These calculated values have been blurred a little, so none is exact

* BeO (P63mc), Cd migration by the vacancy mechanism, wurtzite, on Be's site, paired with a vacancy of Be, charge -2: approximate r2SCAN migration energy in the (0 0 1) plane 1.98 eV
* trigonal La2O3 (lanthanum oxide) (P-3m1), boron interstitial migration, hexagonal, +3 charge state: approximate r2SCAN (remark: The lowest form's or the saddle's largest moves, in the smaller cell and then in HSE06, add up to over 0.8 Å, so HSE06's value is less sure) migration energy in the (0 0 1) plane 1 eV
* tetragonal TiO2 (titanium oxide) (I4_1/amd), fluorine interstitial migration, anatase, -1 charge state: approximate r2SCAN three-dimensional migration energy 0.6 eV
* YF3 (Pnma), Sn migration by the interstitial mechanism, orthorhombic, charge +4: approximate r2SCAN energy barrier for migration along [0 1 0] 1.49 eV
* Y2O3 (Ia-3), Zr migration by the interstitial mechanism, bixbyite, charge +4: approximate HSE06 (remark: r2SCAN's barrier changed by -0.51 eV from the smaller supercell to the larger, so it may not be converged in the cell's size; In r2SCAN a form with the displaced host atom further from the guest, or the host further rearranged, lies up to 0.5 eV below the lowest compact form) three-dimensional migration energy 2 eV
* Ir (Fm-3m), Pd migration by the vacancy mechanism, fcc, on Ir's site, paired with a vacancy of Ir: approximate r2SCAN three-dimensional migration energy 2.28 eV
* cubic CaF2 (calcium fluoride) (Fm-3m), hafnium interstitial migration, fluorite-type, +2 charge state, unpaired electrons: 2: approximate r2SCAN three-dimensional migration energy 2.81 eV
* InP (F-43m), Cu migration by the interstitial mechanism, zinc-blende, charge +1: approximate r2SCAN three-dimensional migration energy 0.83 eV